a-Zr–Nb–O (26.2 at.% Zr, 6.1 at.% Nb and 67.7 at.% O) | ML-r2SCAN+rVV10 (remark: a learned potential made the glass) | elastic modulus: 130 GPa
a-Y–La–Hf–O (25.1 at.% Y, 6.6 at.% La, 6.9 at.% Hf and 61.4 at.% O) | ML-DFT-r2SCAN (remark: a learned potential made the glass) | total dielectric constant (electronic + ionic): 20
In0.875Al0.125P/GaAs0.375Sb0.625 on InAs(001) | ML-HSE06+SOC (remark: this method failed a lab check) | valence band lineup (In0.875Al0.125P measured from GaAs0.375Sb0.625): -0.8 eV
Ti-Pd-Sn compound Ti3Pd4Sn2 (P-3m1) | ML-DFT-r2SCAN | formation energy from the elements: -0.6 eV atom⁻¹
TaMoN on α-Ga2O3(0001) | ML-DFT-r2SCAN | interface energy E_int: -2.1 J/m²
Si7H8N2O4 (P-1) | ML-r2SCAN+rVV10 | hole effective mass: 3.1 mₑ
CoAlTaCr metallic glass (atomic ratio Co:Al:Ta:Cr = 51:24:13:12) | ML-DFT-r2SCAN (remark: a learned potential made the glass) | formation energy: 0.0 eV atom⁻¹
SrBeBiH (strontium beryllium bismuth hydride) (P63mc) | ML-DFT-r2SCAN | hole effective mass: 0.4 mₑ
V5Mo4Al (P4/mmm) | ML-DFT-r2SCAN | estimated E_gap: 0.0 eV
amorphous Se85Si11Sr4 oxide | ML-r2SCAN with HSE06's shift (remark: a learned potential made the glass; this method failed a lab check) | estimated Tauc band gap: 4.4 eV
BiOCl monolayer supported on ZrTe2 | ML-r2SCAN+rVV10 | work of separation without relaxation: 0.2 J/m²
Lu2MnTiO6 (lutetium manganese titanium oxide) (P21/c), V_O[0], in the oxygen-rich limit | ML-r2SCAN+U | ΔEf: 6.4 eV
RuSi (ruthenium silicide) (P4/nmm), (110)-oriented surface | ML-DFT-r2SCAN | E_surf: 1.9 J/m²
a-Hf–La–O–N (24.1 at.% Hf, 14.8 at.% La, 42.8 at.% O and 18.3 at.% N) | ML-DFT-r2SCAN (remark: a learned potential made the glass) | total dielectric constant (electronic + ionic): 24
β-Ga2O3/β-Ga1.75Al0.25O3 interface grown on β-Al0.5In0.25Ga1.25O3(−201) | an ML model of a dielectric-dependent hybrid+SOC (remark: this method failed a lab check) | valence band lineup (β-Ga2O3 measured from β-Al0.25Ga1.75O3): 0.0 eV
Ga0.25In0.75As/Al0.75In0.25Sb interface grown on InP(110) | ML-HSE06+SOC (remark: this method failed a lab check) | valence band lineup (In0.75Ga0.25As measured from In0.25Al0.75Sb): -0.6 eV
BaLaFeWO6 (P21) | ML-r2SCAN+U and HSE06 | ion-clamped dielectric constant: 5.2
Y18Zr6Au5C13 (Ibca) | ML-DFT-r2SCAN (remark: without LO-TO splitting) | highest-frequency Γ mode without LO–TO splitting: 590 cm-1
a-AsSbSeS (atomic ratio As:Sb:Se:S = 6:20:67:7) | ML-r2SCAN+D3 (remark: a learned potential made the glass) | estimated band gap (tail states excluded): 1.2 eV
BaY2ZnO5 (barium yttrium zinc oxide) (I4/mcm), Cs_Ba | ML-r2SCAN with HSE06 band edges (remark: further charges may be stable) | charge-state transition level (0/−) referenced to the VBM: 0.7 eV
AgTlMnBr4 (I-4) | ML-r2SCAN+U+rVV10 | hole effective mass: 2.6 mₑ
a-GaSeS (atomic ratio Ga:Se:S = 11:85:4) | ML-r2SCAN with HSE06's shift (remark: a learned potential made the glass; this method failed a lab check) | estimated Tauc band gap: 1.3 eV
GaP0.5625As0.4375/AlP0.75As0.25 interface grown on GaAs(001) | ML-HSE06+SOC (remark: this method failed a lab check) | valence band lineup (GaAs0.4375P0.5625 measured from AlAs0.25P0.75): 0.7 eV
fcc Cu(111) on top of tetragonal ZrO2(100) | ML-r2SCAN+rVV10 with HSE06 band edges (remark: this method failed a lab check) | n-type Schottky barrier height: 2.0 eV
KAgHfF6 (potassium silver hafnium fluoride) (P312) | ML-DFT-r2SCAN | hole effective mass: 38 mₑ
Sc3YSb4 (scandium yttrium antimonide) (R3) | ML-DFT-r2SCAN | Drude plasma energy ħΩ_p: 1.9 eV
KNbO3/LaLuO3 on SrSnO3(001) | an ML model of a dielectric-dependent hybrid+SOC (remark: this method failed a lab check) | conduction band lineup (LaLuO3 measured from KNbO3): 3.9 eV
SrY8MgGa6Ni8 (P4mm) | ML-DFT-r2SCAN | room-temperature resistivity: 64 μΩ cm
a-AsS (atomic ratio As:S = 66:34) | ML-r2SCAN+rVV10 (remark: a learned potential made the glass) | density: 3.8 g/cc
hexagonal LaZn5(10-10) on top of cubic SrTe(100) | ML-r2SCAN+rVV10 with HSE06 band edges (remark: this method failed a lab check) | n-type Schottky barrier height: 0.6 eV
interface between IrGa and Ga2AsP(110) | ML-DFT-r2SCAN | interface energy E_int: 0.8 J/m²
CaCuO2 (calcium copper oxide) (P3121) | ML-DFT-HSE06 | ion-clamped dielectric constant: 4.2